Estimates, from a fitted model

ML-estimated Young's modulus [GPa]
Sr₄Zr₃Ti₁₂N₁₃ = 254
Ti3Si0.52Ge0.48C2 = 318
La₁.₂Pb₂.₇Ru₀.₆Os₀.₄O₇.₃₁ = 80
GaAgHg₂Se₄ = 44.9
Ti₃Co₂W₂C₃ = 330
Hf₀.₅₆Mn₂.₄₄ = 193
Na₂Si₂Ru₂PtO₁₀ = 120
Ti0.4V0.6C = 482
Sm₂Mn₂Ge₂O₁₁ = 190
AsCrO4 (P42/mnm) = 203
Ta₀.₉Mn₀.₁S = 154
Ru₀.₉₇Pt₀.₀₃ = 469
cubic HfB₅As₄ (Fm3̄m) = 227
BaFe₂Mo₂As₆ = 147
NaP₁₀C₃F₅ = 20.5
Mo₀.₉₄W₀.₀₆Se₂ = 83
Ca2ZrTiSi2O10 = 164
Tb₆Sm = 52
NaSm(MoO4)2 = 80
Zr₃Si₃N₈ = 265
HfCoFe = 198
Zn₃Al₁.₀₂Sn₀.₀₈N₁.₈ = 145
MnCr₃B₈ = 420
hexagonal KCaSb (P6₃/mmc) = 40.8
Zr₂V₂C₃N = 403
Ta₀.₅₄Mn₀.₁₃₈Al₀.₁₆Fe₀.₁₆₂ = 252
Ba₀.₉₂Ni₄Sb₈.₇₂Sn₃.₂₈ = 109
V₁₁Cr₀.₃Fe₀.₇ = 136
Ti₂Fe = 123
TaVAu2O8 = 72
La2SmCoSb2 = 83
Fe₃.₁₂₅Co₀.₀₄₉Rh₀.₁₂₆Ge = 160